(Hg,Ta)O$_{x}$-inserted amorphous SiO$_{2}$/HfO$_{2}$ (inserted cations: 50% Hg, 50% Ta); ML-DFT (r2SCAN) (remark: a learned potential made the glass; this method failed a lab check; the HfO2 is largely crystalline); threshold-voltage change (ΔV$_{TH}$): -0.603 V
a-SiO$_{2}$/BeO_x/a-HfO$_{2}$ (3.6×10¹⁴ Be atoms/cm² in the interlayer); ML-DFT (r2SCAN) (remark: a learned potential made the glass; this method failed a lab check; the HfO2 is largely crystalline); threshold-voltage change (ΔV$_{TH}$): 0.054 V
(Mg,V)O$_{x}$-inserted amorphous SiO$_{2}$/HfO$_{2}$ (inserted cations: 75% Mg, 25% V); ML-DFT (r2SCAN) (remark: a learned potential made the glass; this method failed a lab check; the HfO2 is largely crystalline); threshold-voltage change (ΔV$_{TH}$): -0.272 V
(W,Pb)O$_{x}$-inserted amorphous SiO$_{2}$/HfO$_{2}$ (inserted cations: 50% W, 50% Pb); ML-DFT (r2SCAN) (remark: a learned potential made the glass; this method failed a lab check; the HfO2 is largely crystalline); threshold-voltage change (ΔV$_{TH}$): -0.585 V
(In,Tb)O$_{x}$-inserted amorphous SiO$_{2}$/HfO$_{2}$ (inserted cations: 75% In, 25% Tb); ML-DFT (r2SCAN) (remark: a learned potential made the glass; this method failed a lab check; the HfO2 is largely crystalline); threshold-voltage change (ΔV$_{TH}$): -0.207 V
(La,Ti)O$_{x}$-inserted amorphous SiO$_{2}$/HfO$_{2}$ (inserted cations: 50% La, 50% Ti); ML-DFT (r2SCAN) (remark: a learned potential made the glass; this method failed a lab check; the HfO2 is largely crystalline); threshold-voltage change (ΔV$_{TH}$): -0.355 V
(Mo,Pr)O$_{x}$-inserted amorphous SiO$_{2}$/HfO$_{2}$ (inserted cations: 50% Mo, 50% Pr); ML-DFT (r2SCAN) (remark: a learned potential made the glass; this method failed a lab check; the HfO2 is largely crystalline); threshold-voltage change (ΔV$_{TH}$): -0.401 V
amorphous SiO2/HfO2 with an oxide layer of Ag; ML-DFT (r2SCAN) (remark: a learned potential made the glass; this method failed a lab check; the HfO2 is largely crystalline); threshold-voltage change (ΔV$_{TH}$): -0.945 V
stack with a mixed oxide of strontium (50%) and holmium (50%) between amorphous SiO$_{2}$ and amorphous HfO$_{2}$ at a coverage of 10.9×10¹⁴ cations/cm²; ML-DFT (r2SCAN) (remark: a learned potential made the glass; this method failed a lab check; the HfO2 is largely crystalline); threshold-voltage change (ΔV$_{TH}$): -0.799 V
amorphous SiO2/HfO2 with an oxide layer of Yb; ML-DFT (r2SCAN) (remark: a learned potential made the glass; this method failed a lab check; the HfO2 is largely crystalline); threshold-voltage change (ΔV$_{TH}$): -0.253 V
(V,Nd)O$_{x}$-inserted amorphous SiO$_{2}$/HfO$_{2}$ (inserted cations: 50% V, 50% Nd); ML-DFT (r2SCAN) (remark: a learned potential made the glass; this method failed a lab check; the HfO2 is largely crystalline); threshold-voltage change (ΔV$_{TH}$): -0.332 V
(Nb,Gd)O$_{x}$-inserted amorphous SiO$_{2}$/HfO$_{2}$ (inserted cations: 75% Nb, 25% Gd); ML-DFT (r2SCAN) (remark: a learned potential made the glass; this method failed a lab check; the HfO2 is largely crystalline); threshold-voltage change (ΔV$_{TH}$): -0.186 V
(Ag,W)O$_{x}$-inserted amorphous SiO$_{2}$/HfO$_{2}$ (inserted cations: 50% Ag, 50% W); ML-DFT (r2SCAN) (remark: a learned potential made the glass; this method failed a lab check; the HfO2 is largely crystalline); threshold-voltage change (ΔV$_{TH}$): -0.679 V
(Be,P)O$_{x}$-inserted amorphous SiO$_{2}$/HfO$_{2}$ (inserted cations: 50% Be, 50% P); ML-DFT (r2SCAN) (remark: a learned potential made the glass; this method failed a lab check; the HfO2 is largely crystalline); threshold-voltage change (ΔV$_{TH}$): -0.133 V
(Sc,Y)O$_{x}$-inserted amorphous SiO$_{2}$/HfO$_{2}$ (inserted cations: 75% Sc, 25% Y); ML-DFT (r2SCAN) (remark: a learned potential made the glass; this method failed a lab check; the HfO2 is largely crystalline); threshold-voltage change (ΔV$_{TH}$): -0.188 V
(Y,Dy)O$_{x}$-inserted amorphous SiO$_{2}$/HfO$_{2}$ (inserted cations: 75% Y, 25% Dy); ML-DFT (r2SCAN) (remark: a learned potential made the glass; this method failed a lab check; the HfO2 is largely crystalline); threshold-voltage change (ΔV$_{TH}$): -0.390 V
amorphous SiO2/HfO2 with an oxide layer of 75% B and 25% C; ML-DFT (r2SCAN) (remark: a learned potential made the glass; this method failed a lab check; the HfO2 is largely crystalline); threshold-voltage change (ΔV$_{TH}$): -0.285 V
amorphous SiO2/HfO2 with an oxide layer of 75% Ti and 25% W; ML-DFT (r2SCAN) (remark: a learned potential made the glass; this method failed a lab check; the HfO2 is largely crystalline); threshold-voltage change (ΔV$_{TH}$): -0.150 V
a-SiO$_{2}$/BiO_x/a-HfO$_{2}$ (3.6×10¹⁴ Bi atoms/cm² in the interlayer); ML-DFT (r2SCAN) (remark: a learned potential made the glass; this method failed a lab check; the HfO2 is largely crystalline); threshold-voltage change (ΔV$_{TH}$): -0.719 V
(Ga,Gd)O$_{x}$-inserted amorphous SiO$_{2}$/HfO$_{2}$ (inserted cations: 75% Ga, 25% Gd); ML-DFT (r2SCAN) (remark: a learned potential made the glass; this method failed a lab check; the HfO2 is largely crystalline); threshold-voltage change (ΔV$_{TH}$): -0.056 V
amorphous SiO2/HfO2 with an oxide layer of 75% Yb and 25% Sr; ML-DFT (r2SCAN) (remark: a learned potential made the glass; this method failed a lab check; the HfO2 is largely crystalline); threshold-voltage change (ΔV$_{TH}$): -0.528 V
(Bi,Sr)O$_{x}$-inserted amorphous SiO$_{2}$/HfO$_{2}$ (inserted cations: 50% Bi, 50% Sr); ML-DFT (r2SCAN) (remark: a learned potential made the glass; this method failed a lab check; the HfO2 is largely crystalline); threshold-voltage change (ΔV$_{TH}$): -1.039 V
(Gd,Y)O$_{x}$-inserted amorphous SiO$_{2}$/HfO$_{2}$ (inserted cations: 50% Gd, 50% Y); ML-DFT (r2SCAN) (remark: a learned potential made the glass; this method failed a lab check; the HfO2 is largely crystalline); threshold-voltage change (ΔV$_{TH}$): -0.425 V